compound	symmetry	functional	result
CuIn5Te8	#111	ML-r²SCAN shifted to the HSE06 gap	photon energy at which the direct absorption coefficient reaches 10 μm⁻¹ 2.1 eV
La2Pd4MoSn3	#115	ML-r2SCAN meta-GGA	atomization energy per atom with SOC 4.5 eV/atom
Ca5MgAsP3	I-42d	ML-r²SCAN+rVV10 and r²SCAN	energy-harvesting figure of merit FOM_max 1.0 GPa
Ca2BeSnN	#11	ML-r²SCAN+rVV10	ρλ along the worst axis 179 ×10⁻¹⁶ Ω m²
Sn(CuO4)2	#12	ML-r²SCAN+rVV10	c-axis hole effective mass 4 m₀
Ba2NiH5	#107	ML-r²SCAN shifted to the HSE06 gap	ideal PCE at 0.5 μm absorber thickness (direct transitions only) 25 %
KNa2TaO4	#121	ML-r²SCAN shifted to the HSE06 gap	refractive index at 589 nm 1.7
Ti2PtZn	I4/mmm	ML-r2SCAN meta-GGA	vib. free energy (298 K) -25 meV atom⁻¹